Estimates for ideal, clean interfaces

hexagonal Ta₂GaC(0001) on top of hexagonal BeO(0001)B / ML-predicted r2SCAN+rVV10 (remark: this method failed a lab check: work of separation) / work of separation 2.1 J/m²
rhombohedral HgIn(011̄2) on top of cubic ScRh₃(111) / ML-predicted r2SCAN+rVV10 / work of separation 2.6 J/m²
Rh(111)/Ti₅Si₃(101̄0) (Mn5Si3 type) / ML-predicted r2SCAN+rVV10 (remark: this method has passed no lab check, and failed one on pairs that react) / work of separation 5.7 J/m²
tetragonal RuO₂(100) on top of cubic Li₃Sb(111) / ML-predicted r2SCAN+rVV10 (remark: this method failed a lab check: work of separation) / work of separation 1.6 J/m²
Mo(110)/B-terminated AlB₂(0001) (aluminium diboride type) / ML-predicted r2SCAN+rVV10 (remark: this method has passed no lab check, and failed one on pairs that react) / work of separation 5 J/m²
Pt(001)/TiN(110) (rock salt type) / ML-predicted r2SCAN+rVV10 (remark: this method has passed no lab check, and failed one on pairs that react) / work of separation 3.8 J/m²
orthorhombic TiB(001) on top of cubic RbBr(100) / ML-predicted r2SCAN+rVV10 (remark: this method failed a lab check: work of separation) / work of separation 0.7 J/m²
cubic Nb(110) on top of tetragonal TiAl₃(001) / ML-predicted r2SCAN+rVV10 / work of separation 4 J/m²
trigonal MgBr₂(0001) on top of rhombohedral RbHoO₂(101̄1) / ML-predicted r2SCAN+rVV10 / work of separation 0.2 J/m²
cubic LaZn(110) on top of cubic Dy₂O₃(110) / ML-predicted r2SCAN+rVV10 (remark: this method failed a lab check: work of separation) / work of separation 1.9 J/m²
orthorhombic IrSi(101) on top of hexagonal Ru(0001) / ML-predicted r2SCAN+rVV10 / work of separation 4.3 J/m²
orthorhombic Nb₂B₃(010) on top of monoclinic MoO₂(100) / ML-predicted r2SCAN+rVV10 / work of separation 2.8 J/m²
orthorhombic MoGe₂(101) on top of monoclinic BiVO₄(010) / ML-predicted r2SCAN+rVV10 (remark: this method failed a lab check: work of separation) / work of separation 1.1 J/m²
Pnma Sb2S3(100) on Cmc21 Sr2Nb2O7(010) / ML-predicted r2SCAN+rVV10 / work of separation 0.3 J/m²
cubic GdSb(100) on top of hexagonal CdSe(101̄0) / ML-predicted r2SCAN+rVV10 (remark: this method failed a lab check: work of separation) / work of separation 0.8 J/m²
rhombohedral BaSnF₆(011̄2) on top of tetragonal AgAlTe₂(103) / ML-predicted r2SCAN+rVV10 / work of separation 0.5 J/m²
rhombohedral MoS₂(0001) on top of cubic ErAuSn(110) / ML-predicted r2SCAN+rVV10 / work of separation 1.1 J/m²
cubic TmIn₃(110) on top of cubic MgPd(110) / ML-predicted r2SCAN+rVV10 / work of separation 2.2 J/m²
cubic ScS(100) on top of TiSi₂(111) (Fddd) / ML-predicted r2SCAN+rVV10 / work of separation 1.1 J/m²
Pm-3m TaIr3(111) on P63/mmc WS2(0001) / ML-predicted r2SCAN+rVV10 (remark: this method failed a lab check: work of separation) / work of separation 1.3 J/m²
tetragonal MoSi₂(001) on top of tetragonal FePd(001) / ML-predicted r2SCAN+rVV10 / work of separation 4.3 J/m²
hexagonal Pt₂B(101̄0) on top of orthorhombic CoB(210) / ML-predicted r2SCAN+rVV10 / work of separation 3.4 J/m²
tetragonal NbRu(101) on top of monoclinic TiO(201̄) / ML-predicted r2SCAN+rVV10 / work of separation 3.3 J/m²
I4/mmm NbPd3(001) on Pm-3m CoGa(110) / ML-predicted r2SCAN+rVV10 / work of separation 4.2 J/m²